Estimates, from a fitted model

Columns: ML-estimated Young's modulus [GPa]; ML-estimated characteristic Debye temperature [kelvin]; ML-estimated atomic volume [Å^3]; ML-estimated thermal conductivity [W/(m K)]
CuAl0.38Ga0.62O2: 180, 520, 10.83, 5.3
HfZrTaTiCrN5: 390, 555, 10.64, 11.1
Cu2Ga0.08Ge0.92Se3: 55, 240, 21.7, 1.57
Hf2P3: 190, 384, 17.45, 6.7
Ge0.59Fe3.41N0.86: 190, 405, 10.93, 6.8
Zn0.66Sn0.34: 66, 250, 20.8, 51
Ge3Bi2.5Sb0.5O10.5: 80, 309, 14.78, 1.38
Ti2FeC: 210, 535, 12.44, 21.8
ScP12: 74, 392, 19.76, 5.00
(NH4)2AsBr6: 14, 169, 17.39, 0.99
SrCo2: 67, 237, 18.01, 13.2
NbPrO: 140, 294, 17.78, 13.6
CaNi5As3: 150, 346, 14.32, 10.6
EuFe2: 90, 248, 17.47, 10.0
AlTi12C4N: 260, 595, 13.57, 14.8
Ti3Si0.6Ge0.4C2: 320, 740, 12.08, 32.5